Surrogate-model predictions

P4/mmm MnGa(001) on Cmcm MgTi2O5(001) by surrogate r2SCAN+rVV10 (remark: this method failed a lab check: work of separation) => work of separation (WoS) 1.73 J m-2
orthorhombic CaBr₂(110)/rhombohedral KLaTe₂(011̄2) by surrogate r2SCAN+rVV10 => work of separation (WoS) 0.53 J m-2
trigonal CaMg₂Bi₂(0001)/trigonal Tm₂O₂S(0001) by surrogate r2SCAN+rVV10 => work of separation (WoS) 1.01 J m-2
Cu(001) coating on N-ended antiperovskite-structured Ti₃AlN(001) by surrogate r2SCAN+rVV10 (remark: this method has passed no lab check, and failed one on pairs that react) => interfacial cleavage energy 2.62 J m-2
Tl(0001) coating on CrB-structured VB(111) by surrogate r2SCAN+rVV10 (remark: this method has passed no lab check, and failed one on pairs that react) => interfacial cleavage energy 1.6 J m-2
cubic Rh(111)/cubic KTaO₃(110) by surrogate r2SCAN+rVV10 (remark: this method failed a lab check: work of separation) => work of separation (WoS) 1.21 J m-2
cubic ZrRh₃(100)/hexagonal Ta₄AlC₃(0001) by surrogate r2SCAN+rVV10 => work of separation (WoS) 5.91 J m-2
cubic LiH(100)/tetragonal SnO(001) by surrogate r2SCAN+rVV10 => work of separation (WoS) 0.23 J m-2